| Crystal | Space group | System | Method | Remark | Result |
|---|---|---|---|---|---|
| CuSiAl4 | R3m | - | ML-r2SCAN | - | E_form 0.01 eV per atom |
| Ca3GeO | Imma | Ca migration by the interstitial mechanism, charge: 2, path: the easiest | ML-r2SCAN on a learned potential's paths | - | diffusion barrier 0.20 eV |
| crystalline Mo3VC4 on amorphous Al2O3 with 7 O/nm² between them | - | - | ML-r2SCAN | a learned potential made the glass | unrelaxed work of separation 1.87 J m⁻² |
| Hf16Ti7B7N | F-43m, No. 216 | - | ML-r2SCAN | - | bulk modulus B_0 140 GPa |
| Be2Al6ZnSn3As12 | P2221, No. 17 | (1 3 0) surface plane, from the bulk band edges | ML-HSE06 | - | ionization potential (IP) 5.43 eV |
| BaAgIn2 intermetallic | Cmcm, No. 63 | - | ML-r2SCAN | - | plasma frequency 3.75 eV |
| Cs2Rb4Sn2HgSb4S14 | P-1 | - | ML-r2SCAN+rVV10 | - | estimated band gap 2.15 eV |
| amorphous niobium hafnium titanium tungsten oxide (Hf/(Nb+Hf+Ti+W) = 0.33, Ti/(Nb+Hf+Ti+W) = 0.12, W/(Nb+Hf+Ti+W) = 0.05) | - | - | ML-r2SCAN+rVV10 | a learned potential made the glass | E_form -3.12 eV per atom |